Estimated by a model fitted to DFT

compound	method	work of interfacial separation [J m⁻²]
YGa2 (10-11) grown on Ti (10-11)	ML-r2SCAN+rVV10	3.1